Machine-learning estimates, not calculations

Within ML-predicted HSE06, Ga on Si's site next to a vacancy of C in 3C-SiC in F-43m is found to have an E_bind for Ga_Si^{1-} + v_C^{2+} -> (Ga_Si–v_C)^{1+} (positive means attraction) of 1.83 eV.
A defect pair of a B antisite on the N site and Ga at the B position (BN–GaB) in h-boron nitride in #194 was studied in estimated HSE06 (remark: shallow levels aren't counted), where its E_CBM - E(0/1+) equals 3.94 eV.